Estimates for ideal, clean interfaces

| Compound | Functional | Remark | Work of separation [J/m²] |
|---|---|---|---|
| film of Ge2Sb2Te5(0001) on InN(0001)B | ML-r2SCAN+rVV10 | - | 0.62 |
| film of AuZn(111) on Ru7B3(0001) | ML-r2SCAN+rVV10 | - | 3.63 |
| P63/mmc La(0001) on Cmcm Zr3AlN(001) | ML-r2SCAN+rVV10 | - | 2.25 |
| Pnma LaYO3(001) on C2/m BaBiO3(111) | ML-r2SCAN+rVV10 | - | 1.76 |
| film of Al(111) on Cr3Si(111) | ML-r2SCAN+rVV10 | - | 3.89 |
| film of Ni2Ge(001) on InNbO4(010) | ML-r2SCAN+rVV10 | this method failed a lab check: work of separation | 1.55 |
| film of Nb3Au(110) on HoMg(100) | ML-r2SCAN+rVV10 | - | 3.31 |
| film of SrGeTeO6(0001) on CaF2(111) | ML-r2SCAN+rVV10 | - | 0.32 |